Approximate values: calculated results with some random noise added.

Property: metastable donor ionization energy (+/0); system: the fluorine–silicon complex (Fᵢ–Si_Ga) in wurtzite GaN; approximate HSE06 hybrid DFT value: about 2.87 eV.
The approximate HSE06 hybrid DFT number for the metastable donor ionization energy (+/0) of the germanium–fluorine complex (GeY–FO) in cubic Y₂O₃ (Ia-3, cubic) is 2.88 eV.
The predicted metastable double donor level (2+/+) below Ec for the vacancy–beryllium complex (VN–BeGa) in hexagonal GaN, using approximate HSE06 hybrid DFT, is 1.59 eV.
The metastable double acceptor level (-/2-) below Ec that approximate HSE06 hybrid DFT assigns to the vacancy–nitrogen complex (VGa–NO) in InGaZnO₄ (P2/m, monoclinic, alloy in an ordered configuration) is 0.0 eV.
Applied to the oxygen–aluminum complex (ON–AlSi) in β-Si₃N₄ (P6₃/m, hexagonal), approximate HSE06 hybrid DFT gives the metastable acceptor level (0/-) below Ec as 0.80 eV.
